Calculated results with some random noise added

[approximate HSE06] monoclinic HfO2 [P21/c], Y at a site normally held by Hf immediately neighbouring an interstitial F atom (remark: the host may rearrange around Y_Hf–F_i(-1); Y_Hf–F_i can rearrange into a lower defect): ε(-1/-2) referenced to the valence band edge = 2.26 eV